Surrogate-model predictions

Task: estimate the ML-estimated r2SCAN+rVV10 result for Cmcm SrSn(111) on Pm-3m NbRh3(110).
Answer: work of separation (WoS) 2.97 J m⁻²

Task: estimate the ML-estimated r2SCAN+rVV10 result for Pmmn CuTe(001)/R-3m RbTmS<sub>2</sub>(10-14) (remark: this method failed a lab check: work of separation).
Answer: work of separation (WoS) 0.3 J m⁻²